amorphous (SnO2)0.756(SiO2)0.145(Al2O3)0.036(ZnO)0.062 / ML-r2SCAN+rVV10 (remark: a learned potential made the glass) / formation energy: -2.0 eV/atom
amorphous (HfO2)0.554(Al2O3)0.205(TiO2)0.241 / ML-r2SCAN+rVV10 (remark: a learned potential made the glass) / formation energy: -3.5 eV/atom
amorphous Ca36Sc13Sb10P41 (at.%) / ML-r2SCAN+rVV10 (remark: a learned potential made the glass) / formation energy: -0.9 eV/atom
amorphous Co69Ta24Zr7 (at.%) / ML-r2SCAN (remark: a learned potential made the glass) / formation energy: 0.0 eV/atom
amorphous La0.55Si0.27Al0.18O1.03N0.4 / ML-r2SCAN+rVV10 (remark: a learned potential made the glass) / formation energy: -2.9 eV/atom
amorphous Ge18Sb27Te55 / ML-r2SCAN+rVV10 (remark: a learned potential made the glass) / formation energy: 0.0 eV/atom
amorphous Si14As52Se34 (at.%) / ML-r2SCAN+rVV10 (remark: a learned potential made the glass) / formation energy: -0.1 eV/atom
amorphous (ZrO2)0.91(PbO)0.09 / ML-r2SCAN+rVV10 (remark: a learned potential made the glass) / formation energy: -3.5 eV/atom
amorphous Be8S92 (at.%) / ML-r2SCAN+rVV10 (remark: a learned potential made the glass) / formation energy: -0.1 eV/atom
amorphous Co38Fe36In16C10 (at.%) / ML-r2SCAN (remark: a learned potential made the glass) / formation energy: 0.2 eV/atom
amorphous (BaO)0.94(TiO2)0.06 / ML-r2SCAN+rVV10 (remark: a learned potential made the glass) / formation energy: -2.8 eV/atom
amorphous ZnO–MgO–BaO (80 mol% ZnO, 10 mol% MgO, 10 mol% BaO) / ML-r2SCAN+rVV10 (remark: a learned potential made the glass) / formation energy: -1.8 eV/atom